Approximate values: calculated results with some random noise added.

Density functional theory with approximate r2SCAN meta-GGA puts the migration barrier (in all three dimensions) for interstitial Ca diffusion in zinc-blende AlAs (charge state +2) at about 2.0 eV.
For reference, the approximate HSE06 hybrid DFT migration barrier (in all three dimensions) for the Sc–vacancy pair moving on the B sublattice in zinc-blende BAs (charge state -3) is about 3.69 eV.
Our approximate HSE06 hybrid DFT estimate of the migration barrier (within the (0 0 1) plane) for interstitial Pt diffusion in wurtzite GaN (charge state 0) is about 1.02 eV.
The approximate HSE06 hybrid DFT result for the migration barrier (along [0 0 1]) of interstitial S diffusion in orthorhombic Si2N2O (charge state 0) is 0.21 eV.
If you need the migration barrier (along [0 0 1]) for interstitial Ga diffusion in zircon-type ZrSiO4 (charge state +3), approximate HSE06 hybrid DFT gives 0.13 eV.
